Estimated by a model fitted to DFT

When NdBO₃ (011) deposited on Zr₂N₂S (0001) is calculated with ML-estimated r²SCAN+rVV10, the work of separation is 1.03 J m-2.
We ran ML-estimated r²SCAN+rVV10 on ScVO₄ (101) deposited on BaAu₂O₄ (112) and found that its work of separation is 1.39 J m-2.
We ran ML-estimated r²SCAN+rVV10 on P-3m1 Cs2PtC2(10-10) on Pnma CaTiO3(001) and found that its work of separation is 0.5 J m-2.
When SnSe₂ (0001) deposited on MoSe₂ (0001) is calculated with ML-estimated r²SCAN+rVV10, the work of separation is 0.27 J m-2.
When cubic CdS (100) deposited on LaYO₃ (100) is calculated with ML-estimated r²SCAN+rVV10, the work of separation is 0.86 J m-2.
When P-62m Pd2Si(11-21) on C2/m Pt3Si(11-1) is calculated with ML-estimated r²SCAN+rVV10, the work of separation is 3.18 J m-2.
We ran ML-estimated r²SCAN+rVV10 on the Os (0001)/Ti-terminated 211 MAX-structured Ti₂AlN (0001) interface (remark: this method has passed no lab check, and failed one on pairs that react) and found that its work of separation is 5.99 J m-2.
We ran ML-estimated r²SCAN+rVV10 on P63/mmc Mg(0001) on I-42m V3S(110) and found that its work of separation is 1.82 J m-2.
We ran ML-estimated r²SCAN+rVV10 on Pm-3m YbHg(110) on P6/mmm TaB2(0001) and found that its work of separation is 2.77 J m-2.
When Nd₂S₃ (101) deposited on CaCd₂As₂ (101̄1) is calculated with ML-estimated r²SCAN+rVV10, the work of separation is 0.62 J m-2.
When Nb (110) deposited on LaAsTe (001) is calculated with ML-estimated r²SCAN+rVV10 (remark: this method failed a lab check: work of separation), the work of separation is 2.19 J m-2.
When Ti₂N (210) deposited on hexagonal MoTe₂ (0001) is calculated with ML-estimated r²SCAN+rVV10 (remark: this method failed a lab check: work of separation), the work of separation is 1.51 J m-2.
We ran ML-estimated r²SCAN+rVV10 on P63/mmc Sm(0001) on Fm-3m ScS(100) and found that its work of separation is 1.53 J m-2.
We ran ML-estimated r²SCAN+rVV10 on Ti₃InN (100) deposited on PtSi (100) and found that its work of separation is 3.4 J m-2.
We ran ML-estimated r²SCAN+rVV10 on R-3 Mo3Te4(11-20) on Pm-3m BaNbO3(110) and found that its work of separation is 0.81 J m-2.
We ran ML-estimated r²SCAN+rVV10 on Al (100) deposited on TiSi₂ (010) [Fddd] and found that its work of separation is 2.45 J m-2.
When CuMnAs (100) deposited on cubic CdSe (100) is calculated with ML-estimated r²SCAN+rVV10 (remark: this method failed a lab check: work of separation), the work of separation is 1.19 J m-2.
We ran ML-estimated r²SCAN+rVV10 on NiMnSb (110) deposited on Ti₃AlC (111) and found that its work of separation is 3.19 J m-2.
We ran ML-estimated r²SCAN+rVV10 on Mg(0001) on CdF2(111) (fluorite structure) (remark: this method failed a lab check: a work of adhesion's change between two substrates) and found that its work of separation is 1.69 J m-2.
When NdCd (111) deposited on hexagonal MoS₂ (0001) is calculated with ML-estimated r²SCAN+rVV10 (remark: this method failed a lab check: work of separation), the work of separation is 1.53 J m-2.
When R-3m Ti8C5(01-12) on I-42d CdSnAs2(100) is calculated with ML-estimated r²SCAN+rVV10 (remark: this method failed a lab check: work of separation), the work of separation is 1.8 J m-2.
We ran ML-estimated r²SCAN+rVV10 on MoGe₂ (001) deposited on SiTe₂ (101̄0) and found that its work of separation is 1.92 J m-2.
We ran ML-estimated r²SCAN+rVV10 on Au (110) deposited on WP₂ (010) and found that its work of separation is 1.7 J m-2.
When Ni₃C (011̄2) deposited on ScGe (001) is calculated with ML-estimated r²SCAN+rVV10, the work of separation is 3.34 J m-2.